{"compound": "B₄Bi₃Pr", "space_group": "Im3̄m", "method": "ML-r²SCAN", "shear elastic modulus [GPa]": 18.2}
{"compound": "Ca₄SiTe₂", "space_group": "Pnma", "system": "calcium-on-tellurium antisite defect, at the allowed chemical potentials that minimize its formation energy", "method": "ML-r2SCAN+rVV10 with HSE06 band edges", "remark": "further charges may be stable", "formation energy for EF in the middle of the band gap [eV]": 2.41}
{"compound": "Mg impurity in Co at T = 900 K", "method": "ML-r²SCAN", "grain boundary segregation free energy [eV]": -0.50}
{"compound": "Ti₃NiZn₂", "space_group": "P4mm", "method": "ML-r²SCAN", "heat of formation [eV/atom]": -0.26}
{"compound": "amorphous SiO2/HfO2 with an oxide layer of 50% Be and 50% Bi", "method": "ML-r²SCAN", "remark": "a learned potential made the glass; this method failed a lab check; the HfO2 is largely crystalline", "ΔVth [V]": -0.409}
{"compound": "Er₂O₂Se(0001) surface", "space_group": "P3̄m1", "method": "ML-RPBE", "RPBE adsorption energy of H [eV]": 1.19}
{"compound": "NbYO₄/4H-SiC stack", "method": "ML-r2SCAN with hybrid band edges", "remark": "a learned potential made the glass; this method failed a lab check", "conduction band discontinuity (NbYO₄ relative to 4H-SiC) [eV]": -0.28}
{"compound": "RbNdS₂ (101̄4)/cubic ZnS (100) interface", "method": "ML-r2SCAN+rVV10 with HSE06 band edges", "remark": "4f levels left out", "band offset VBM(RbNdS₂) − VBM(ZnS) [eV]": -0.31}
{"compound": "amorphous Hf60Mo40 oxide", "method": "ML-r2SCAN with HSE06's shift", "remark": "a learned potential made the glass; this method failed a lab check", "estimated Tauc bandgap Eg [eV]": 3.97}
{"compound": "Tb₂NiMnO₆(100) surface", "space_group": "P2₁/c", "system": "from the bulk band edges", "method": "ML-HSE", "remark": "4f levels left out", "valence band maximum below the vacuum level [eV]": 6.51}
{"compound": "ZrO2", "space_group": "Pca21", "system": "Al on Zr's site, in the growth that favours it most", "method": "ML-r2SCAN with HSE06 band edges", "remark": "further charges may be stable", "formation energy for EF in the middle of the band gap [eV]": 1.09}
{"compound": "V₃Zn₂Ru₃O₁₃", "space_group": "P1̄", "method": "ML-r2SCAN+U", "electron band mass [mₑ]": 6.5}
{"compound": "a-Ta₂₉Ga₁₁P₄₈C₁₂ (at.%)", "method": "ML-r²SCAN", "remark": "a learned potential made the glass", "formation energy E_f [eV/atom]": -0.32}
{"compound": "In₅₆Ni₂₁Pd₃", "space_group": "Amm2", "method": "ML-r²SCAN", "remark": "without LO-TO splitting", "highest-frequency Γ mode without LO–TO splitting [cm⁻¹]": 232}
{"compound": "BaSrCeZrO6", "space_group": "P21", "system": "(001) surface", "method": "ML-GGA-PBEsol", "valence band maximum below the vacuum level [eV]": 4.32}
{"compound": "Hf (0001)/monolayer Bi₂Te₃", "method": "ML-r2SCAN+rVV10", "rigid work of separation [J/m^2]": 3.29}